# Properties predicted by machine learning for possibly hypothetical materials (not simulated directly)

Formula	Symmetry	System	Method	Remark	Result
tetragonal Sn$_3$CoGa$_2$	P4/mmm	-	ML-r²SCAN	-	predicted band gap 0.0 eV
film of rhombohedral KPrS$_2$(10$\bar{1}$4) on rhombohedral RbDyS$_2$(10$\bar{1}$4)	-	-	ML-r2SCAN+rVV10	this method failed a lab check	interfacial work of separation 1.0 J/m²
Zn(0001) on top of YVO$_4$(100)	-	-	ML-r2SCAN+rVV10	this method failed a lab check	interfacial work of separation 0.5 J/m²
Tl2CdSiS4	I-42m	-	ML-r2SCAN+D4	-	mean κ$_{lat}$ at 300 K with no phonon–isotope scattering (r2SCAN phonon BTE) 0.6 W/(m·K)
monoclinic TaGaBa$_2$O$_6$	C2/m	I at the O position (IO)	ML-DD-RSH-CAM	further charges may be stable	(+1/0) defect level above the top of the valence band 5.4 eV
HfRh$_3$ deposited on β-Ga$_2$O$_3$(010)	-	-	ML-r²SCAN	-	interfacial energy σ 1.0 J/m²
cubic Ga$_2$Pd$_9$Ir$_{12}$C$_6$	Fm$\bar{3}$m	-	ML-GGA-PBEsol	-	bulk modulus K 285 GPa
junction between GaAs$_{1-x}$P$_x$ (x = 0.875) and Al$_x$Ga$_{1-x}$P (x = 0.75), (001) orientation, at the in-plane lattice constant of GaAs	-	-	ML-HSE06 + SOC	this method failed a lab check	valence band step from Al$_{0.75}$Ga$_{0.25}$P to GaAs$_{0.125}$P$_{0.875}$ 0.5 eV
NiAl(110) on top of Ti-terminated Ti$_2$SnC(0001)	-	-	ML-r2SCAN+rVV10	this method failed a lab check	interfacial work of separation 4.2 J/m²
film of tetragonal TaAs(001) on cubic Lu$_2$Ti$_2$O$_7$(100)	-	-	ML-r2SCAN+rVV10	this method failed a lab check	interfacial work of separation 2.0 J/m²
YAs deposited on Cd$_2$SeTe(001)	-	-	ML-r²SCAN	-	interfacial energy σ -0.2 J/m²
film of rhombohedral LaAlO$_3$(11$\bar{2}$0) on hexagonal CdS(10$\bar{1}$0)	-	-	ML-r2SCAN+rVV10	this method failed a lab check	interfacial work of separation 0.7 J/m²
orthorhombic RhNi$_2$Y$_3$Sb$_3$	Pnma	-	ML-r²SCAN	-	modulus of elasticity in shear 53 GPa
rhombohedral Cu$_2$VTl$_3$O$_6$	R$\bar{3}$m	interstitial Sr atom (Sr$_{\mathrm{i}}$)	ML-r2SCAN with HSE06 band edges	further charges may be stable	(+1/0) defect level above the top of the valence band 2.1 eV
triclinic HfAg$_2$GeO$_5$	P$\bar{1}$	-	ML-r²SCAN	-	formation enthalpy -1.9 eV per atom
AgCd2InSe4	I-42m	-	ML-HSE	-	high-frequency dielectric constant 6.6
cubic TiMgF$_6$	Fm$\bar{3}$m	(100) facet	ML-r²SCAN	-	surface energy per unit area 0.4 J/m²
monoclinic SnCeSr$_2$O$_6$	P2$_1$/c	(100) facet	ML-r2SCAN+rVV10	-	surface energy per unit area 1.3 J/m²
tetragonal Ag$_3$Ce$_7$La$_7$Ba$_6$O$_{15}$	I4/mmm	-	ML-r²SCAN	without LO-TO splitting	highest-frequency Γ mode without LO–TO splitting 444 1/cm
monoclinic Cu$_2$Sc$_6$O	P2$_1$/c	-	ML-HSE	-	predicted band gap 0.0 eV
Mg2HfAlB8	P2/m	-	ML-r²SCAN	-	predicted band gap 0.0 eV
monoclinic Al$_7$Be$_4$Y$_7$O$_{25}$	P2$_1$	-	ML-r²SCAN	-	modulus of elasticity in shear 105 GPa
junction between Sr$_{0.5}$Ca$_{0.5}$Zr$_{0.75}$Hf$_{0.25}$O$_3$ and BaHf$_x$Ge$_{1-x}$O$_3$ (x = 0.25), (001) orientation, at the in-plane lattice constant of PbZr$_{0.5}$Hf$_{0.5}$O$_3$	-	-	an ML model of a dielectric-dependent hybrid + SOC	this method failed a lab check	valence band step from BaHf$_{0.25}$Ge$_{0.75}$O$_3$ to Sr$_{0.5}$Ca$_{0.5}$Zr$_{0.75}$Hf$_{0.25}$O$_3$ -0.5 eV
monoclinic ordered K$_{1.5}$Na$_{0.5}$CrWN$_4$	P2$_1$/c	one chromium and one potassium atom with their lattice sites swapped, charge: 0	ML-r²SCAN	-	energy cost of swapping two nearby atoms 4.3 eV
film of cubic Ag(111) on cubic Na$_3$OCl(110)	-	-	ML-r2SCAN+rVV10	this method failed a lab check	interfacial work of separation 0.5 J/m²
orthorhombic Pd$_3$Rb$_2$Se$_4$	Fddd	I at the Se position (ISe)	ML-HSE	further charges may be stable	(+1/0) defect level above the top of the valence band 1.1 eV
monoclinic ordered CuGaS$_{1.5}$Se$_{0.5}$	C2	-	ML-GW (G0W0@r2SCAN)	-	predicted band gap 1.4 eV
(Sr,Ce)O$_x$-inserted amorphous SiO$_2$/HfO$_2$ (inserted cations: 75% Sr, 25% Ce)	-	-	ML-r²SCAN	a learned potential made the glass; this method failed a lab check; the HfO2 is largely crystalline	V$_t$ shift -0.91 V
rhombohedral Sb$_8$Te$_3$	R$\bar{3}$m	-	ML-r2SCAN+rVV10	without LO-TO splitting	highest-frequency Γ mode without LO–TO splitting 173 1/cm
tetragonal SnGaIn$_2$Ag	P4/nmm	(001) facet	ML-r²SCAN	-	*OOH adsorption energy ΔE from r2SCAN 3.7 eV
Pd$_3$Lu deposited on a-Al$_2$O$_3$	-	-	ML-r²SCAN	a learned potential made the glass	rigid work of separation 1.7 J/m²
orthorhombic Mn$_4$Sr$_{27}$GeO$_{32}$	Cmmm	-	ML-r2SCAN+U	-	predicted band gap 1.8 eV